## Tb3Fe2Ni18Ge2B3 (Pmm2)
ML-r²SCAN results
cohesive energy: 5.09 eV per atom

## KMg6(As3O10)(As2O7)2 (P21/m)
ML-r²SCAN results
cohesive energy: 4.60 eV per atom

## NiRuF5 (C2/c)
ML-r²SCAN results
cohesive energy: 4.13 eV per atom

## Ni5AlLa2 (I4/mmm)
ML-r²SCAN+rVV10 results
cohesive energy: 4.89 eV per atom

## Ba2Au3In4Si2 (Cmmm)
ML-r²SCAN results
cohesive energy: 3.52 eV per atom

## Mo3PtCuN (P213)
ML-r²SCAN results
cohesive energy: 5.57 eV per atom

## Ga5AuSb3 (P63/mcm)
ML-r²SCAN results
cohesive energy: 2.77 eV per atom

## C10H10Si2Cl4 (P-1)
ML-r²SCAN+rVV10 results
cohesive energy: 4.74 eV per atom

## Sc3TaGe2Au2Se10 (R-3m)
ML-r²SCAN+rVV10 results
cohesive energy: 4.48 eV per atom

## GeSi2O2 (P2221)
ML-r²SCAN results
cohesive energy: 5.39 eV per atom

## Cd15ReO8S8 (C2)
ML-r²SCAN results
cohesive energy: 3.06 eV per atom

## Sr2SnAsP (P21/m)
ML-r²SCAN+rVV10 results
cohesive energy: 3.78 eV per atom

## Ba2TiIn4Al3 (P-4m2)
ML-r²SCAN results
cohesive energy: 3.24 eV per atom

## Al2SnS4 (P21/m)
ML-r²SCAN results
cohesive energy: 4.20 eV per atom

## AuCuPaSe3 (Cmcm)
ML-r²SCAN results
cohesive energy: 4.48 eV per atom

## CaAg12 (I4/mmm)
ML-r²SCAN results
cohesive energy: 2.85 eV per atom